ML estimates for materials that may not exist (not calculations)

## interface between RhSn$_{2}$ and Si(100), with segregated Al
ML-r2SCAN results
interfacial energy σ: 0.68 J m⁻²

## LaOs2 on GaN(10-10)
ML-r2SCAN results
interfacial energy σ: 0.48 J m⁻²